Estimated by a model fitted to DFT

compound, method, remark, ideal work of separation (W_sep) [J/m²]
I-43m Li3NbO4 (110) with a Fm-3m Pd (111) overlayer, ML-estimated r2SCAN+rVV10, this method failed a lab check: work of separation, 0.95
F-43m YNiSb (100) with an I4/mmm Sr2TiO4 (001) overlayer, ML-estimated r2SCAN+rVV10, -, 1.11
I-42m Zr3GeO8 (001) with a Pnma Ni2Si (100) overlayer, ML-estimated r2SCAN+rVV10, this method failed a lab check: work of separation, 1.67
P6_3/mmc NiAs (10-10) with a Pm-3m BaNbO3 (111) overlayer, ML-estimated r2SCAN+rVV10, -, 2.45